Sr2ZnBiSb in Cmc21 / ML-r²SCAN and r²SCAN+rVV10 / static relative permittivity: 18.7
CoLu4O7 in Cmcm / ML-r²SCAN+U and HSE06 / static relative permittivity: 15.9
Ni2ScNbO6 in P-1 / ML-r²SCAN+U and HSE06 / static relative permittivity: 17.5
KCdSb in P4212 / ML-r²SCAN and r²SCAN+rVV10 / static relative permittivity: 16.2
Rb2MgI4 in I4/mmm / ML-r²SCAN and r²SCAN+rVV10 / static relative permittivity: 7.7
Rb17Zr7Ag3Bi2As14 in P42/mcm / ML-r2SCAN / static relative permittivity: 11.1
Pr2Ti2O7 in Fd-3m / ML-HSE06 / static relative permittivity: 164
ordered Ba0.5Ca0.5SnTe2 in P2/m / ML-r²SCAN and r²SCAN+rVV10 / static relative permittivity: 55.7
MgInAsS in I212121 / ML-r²SCANh / static relative permittivity: 9.3
Ba2As6O11 in P1 / ML-r2SCAN / static relative permittivity: 11.6
LiNO3 in R-3c / ML-r²SCANh / static relative permittivity: 6.7
Li8CeSe6 in R-3 / ML-r2SCAN / static relative permittivity: 11.9
C15H16N2O in Cc / ML-r2SCAN / static relative permittivity: 3.82
Zn2B2O5 in P21/c / ML-r2SCAN / static relative permittivity: 7.6
H11C11N13O4 in P21/c / ML-r²SCAN and HSE06 / static relative permittivity: 4.20
Y7Mo7O30 in Cmme / ML-PBEsol+U / static relative permittivity: 17.8
SrSn(AsO4)2 in C2/c / ML-r2SCAN / static relative permittivity: 8.9
Te4FeWO8 in C2/m / ML-r²SCAN+U and HSE06 / static relative permittivity: 20.1
NaNd3BeSiS8 in P-6m2 / ML-r2SCAN / static relative permittivity: 14.6
CaMg7Rh16O32 in P-1 / ML-r²SCAN and HSE06 / static relative permittivity: 10.8
NaGdCl4 in I41/a / ML-r²SCAN and HSE06 / static relative permittivity: 10.2
Sr5BiP2F in I4/mcm / ML-r2SCAN / static relative permittivity: 23.2
SrZnAl2S5 in C2/m / ML-B3LYP / static relative permittivity: 10.0
Li2TeF6 in C2/m / ML-r2SCAN / static relative permittivity: 12.3